Estimates for ideal, clean interfaces

At the ML-predicted r²SCAN+rVV10 level, nickel(111) on top of boron oxide (01−11) (remark: this method failed a lab check: a work of adhesion's change between two substrates) shows a work of separation of 0.6 J/m².
According to ML-predicted r²SCAN+rVV10, the cubic actinium dihydride (110)/tetragonal hafnium oxide (001) interface (remark: this method failed a lab check: work of separation) has a work of separation of 1.2 J/m².
At the ML-predicted r²SCAN+rVV10 level, Im-3m Na(100) on P-3m1 BaMg2P2(10-11) (remark: this method failed a lab check: work of separation) shows a work of separation of 0.5 J/m².
At the ML-predicted r²SCAN+rVV10 level, the monoclinic vanadium pentoxide (001)/trigonal Li2CeP2(0001) interface shows a work of separation of 0.9 J/m².
According to ML-predicted r²SCAN+rVV10, the cubic ZrRh3(100)/hexagonal LaGa2(10-11) interface has a work of separation of 3.7 J/m².
At the ML-predicted r²SCAN+rVV10 level, the B2 TiTc(110)/trigonal tellurium(10-10) interface (remark: this method failed a lab check: work of separation) shows a work of separation of 2.9 J/m².
According to ML-predicted r²SCAN+rVV10, I222 Ag2BaSnSe4(001) on I4/mmm Na2HgO2(110) has a work of separation of 0.3 J/m².
At the ML-predicted r²SCAN+rVV10 level, cadmium(0001) on top of bismuth oxychloride (001) (remark: this method failed a lab check: a work of adhesion's change between two substrates) shows a work of separation of 0.4 J/m².
At the ML-predicted r²SCAN+rVV10 level, the cubic TiIr3(110)/tetragonal barium titanate (100) interface (remark: this method failed a lab check: work of separation) shows a work of separation of 2.3 J/m².
According to ML-predicted r²SCAN+rVV10, Fm-3m Pb(111) on P4/mmm MnPt(110) has a work of separation of 2.1 J/m².
According to ML-predicted r²SCAN+rVV10, the monoclinic niobium diantimonide (20-1)/cubic LaMg(100) interface has a work of separation of 2.2 J/m².
According to ML-predicted r²SCAN+rVV10, the cubic LaRh2(100)/fcc copper(110) interface has a work of separation of 2.8 J/m².
According to ML-predicted r²SCAN+rVV10, the monoclinic Nb2Se3(10-1)/β-W(110) interface has a work of separation of 2.2 J/m².
According to ML-predicted r²SCAN+rVV10, the CaCu5-type ThIr5(10-10)/cubic MgAg(100) interface has a work of separation of 3.7 J/m².
At the ML-predicted r²SCAN+rVV10 level, the tetragonal Th2N2Te(101)/cubic silver bromide (111) interface shows a work of separation of 1.4 J/m².
According to ML-predicted r²SCAN+rVV10, the tetragonal barium trisulfide (100)/rhombohedral barium hexafluorotitanate (11-20) interface has a work of separation of 0.3 J/m².